Estimates from a network trained on simulations for possibly hypothetical materials (not calculations)

With ML-r2SCAN+rVV10, we obtain for a cubic YIr2(100)/TiSi2(010) [Cmcm] stack a Φ(YIr2) − Φ(TiSi2) of -0.8 eV.
With ML-r2SCAN+rVV10, we obtain for Fm-3m Al(110) on Cmc21 WP2(010) a Φ(Al) − Φ(WP2) of -0.9 eV.